# Predictions of a model fitted to DFT for known or invented materials (not simulated directly)

ML-HSE run on CdZn4O5 (I-4m2), Pr on Cd's site (remark: further charges may be stable; 4f levels left out) finished: charge-state transition level (+1/0) referenced to the VBM = 1.85 eV
an ML model of a dielectric-dependent hybrid with spin–orbit coupling run on β-AlIn0.25Ga0.75O3/β-Ga2O3 on β-Al0.25In0.25Ga1.5O3(010) (remark: this method failed a lab check) finished: band offset VBM(β-AlIn0.25Ga0.75O3) − VBM(β-Ga2O3) = -0.09 eV
ML-r²SCAN run on Sr2MnPd3Sn4 intermetallic (P-4m2, No. 115) finished: free-carrier plasma frequency = 3.94 eV
ML-r2SCAN+rVV10 run on CuZrS2Cl4 (Pm, No. 6) finished: predicted bandgap energy = 0.68 eV
ML-r2SCAN+rVV10 with HSE06 band edges run on Fd-3m ZrMo2(111) on R-3m CaTiF6(11-20) (remark: this method failed a lab check) finished: Schottky barrier to the conduction band = 0.57 eV
ML-r²SCAN run on strontium magnesium lithium germanide Sr2MgLi3Ge4 (P-4m2, No. 115) finished: free-carrier plasma frequency = 4.27 eV
ML-r²SCAN run on scandium in palladium at 500 K finished: free energy of grain boundary segregation = -0.09 eV
ML-r2SCAN+U run on cobalt thorium oxide CoTh6O13 (P-1, No. 2) finished: electron band mass = 13.8 m_0
ML-r²SCAN run on ZrO2/crystalline HfMgC2 interface, with 7 interfacial O atoms per nm² (remark: a learned potential made the glass; this method failed a lab check) finished: metal gate effective work function = 3.77 eV
ML-r2SCAN with HSE06 band edges run on MoIr/AlN(0001) Schottky contact (remark: this method failed a lab check) finished: Schottky barrier to the conduction band = 3.18 eV
an ML model of a dielectric-dependent hybrid with spin–orbit coupling run on LaInO3/KNbO3 on KTa0.5Nb0.5O3(001) (remark: this method failed a lab check) finished: band offset VBM(LaInO3) − VBM(KNbO3) = 0.09 eV
ML-HSE06 with spin–orbit coupling run on junction between In0.3125Al0.6875As0.9375P0.0625 and InxAl1−xAs (x = 0.625), (001) orientation, at the in-plane lattice constant of InP (remark: this method failed a lab check) finished: band offset VBM(In0.3125Al0.6875As0.9375P0.0625) − VBM(In0.625Al0.375As) = -0.13 eV
ML-r²SCAN run on AuTb3O6 (P-1) (remark: without LO-TO splitting) finished: top zone-centre optical mode = 654 cm-1
ML-GGA-PBEsol run on manganese chromium antimonide MnCrSb (F-43m, No. 216) finished: bulk resistivity at room temperature = 47 micro-ohm cm
ML-r2SCAN+rVV10 with HSE06 band edges run on Ag(111)/YOF(0001) finished: Schottky barrier to the conduction band = 3.15 eV
an ML model of a dielectric-dependent hybrid with spin–orbit coupling run on LaInO3/BiIn0.5Y0.5O3 on Ba0.5Sr0.5HfO3(001) (remark: this method failed a lab check) finished: band offset VBM(LaInO3) − VBM(BiIn0.5Y0.5O3) = -0.72 eV
ML-r2SCAN+U run on francium potassium manganese fluoride FrK3Mn6F16 (C2/m, No. 12) finished: mh = 18.3 m_0
ML-r2SCAN with HSE06 band edges run on CdCuAgSiTe4 (I-4, No. 82), Br substituting for Te (remark: further charges may be stable) finished: charge-state transition level (0/-1) referenced to the VBM = 1.12 eV
ML-HSE run on calcium lead tin selenide CaPbSn2Se4 (Imm2, No. 44), missing Se atom (remark: further charges may be stable) finished: charge-state transition level (+1/0) referenced to the VBM = 0.34 eV
ML-r²SCAN run on YCuTe2 (P-421m), (001) surface, from the bulk band edges finished: ionization potential (IP) = 4.86 eV
ML-r2SCAN+rVV10 with HSE06 band edges run on cubic GeTe(111)/cuprite Cu2O(110) stack finished: band offset VBM(GeTe) − VBM(Cu2O) = 0.88 eV
ML-r2SCAN+U run on Co3La4AsO12 (P-1, No. 2) finished: enthalpy of formation = -2.62 eV atom⁻¹
ML-r²SCAN run on strontium rhodium germanide Sr2Rh2Ge (C2/c, No. 15) finished: free-carrier plasma frequency = 2.43 eV
ML-HSE run on ordered MgBr0.5Cl1.5 (R-3m, No. 166), Ir substituting for Mg (remark: further charges may be stable) finished: charge-state transition level (0/-1) referenced to the VBM = 4.52 eV